Estimates, from a fitted model

# ML-estimated highest Γ-point phonon frequency [THz]; ML-estimated average volume per atom [Å³]; ML-estimated microhardness [GPa]; ML-estimated thermal conductivity [W/mK]
Ag2O3Pb (C2/c): 16.7 15.16 2.17 1.5
K1.6Rb0.4O: 7.45 22.0 1.03 1.7
LuAs0.7V0.3O4: 27.8 12.42 7.5 4.9
Bi2O21Se6: 28.8 14.43 2.88 1.4
Ag3Mg2O6Os: 21.4 12.26 6.0 3.3
Ti0.85W0.15O2: 25.3 10.64 9.1 3.9
CaH2CBrO3: 98.0 12.53 1.56 1.7
GeS1.96Se0.04: 13.2 24.8 1.99 3.6
CCs: 50.7 34.1 1.12 1.5
CrH6Mg6S2Sb4: 45.1 19.05 1.83 2.2
AsInSe7Si2: 15.1 26.3 1.77 0.9
NiO3Zr: 20.6 10.94 9.2 6.0
Ba2CuS6W: 13.6 23.6 2.79 0.73
Ba2NPZn: 18.4 25.4 3.64 1.5
O5SeW: 30.7 14.13 3.86 2.1
CsMoNaO4: 27.2 19.20 2.16 1.4
AgLiSi2: 14.7 17.06 4.13 16
YbCr3(NO3)4 (R32): 38.9 12.09 4.65 2.5
KNSeZr: 16.7 20.3 4.19 3.5
I6K12Nd4O9: 13.2 26.5 1.29 1.3
NaSbP6: 15.0 22.6 3.16 2.3
Fe5La3O12: 21.9 12.91 8.5 4.3
RbBrF4 (rubidium tetrafluorobromate(III)): 16.2 18.88 0.61 0.71
F (fluorine): 33.2 15.15 0.52 2.3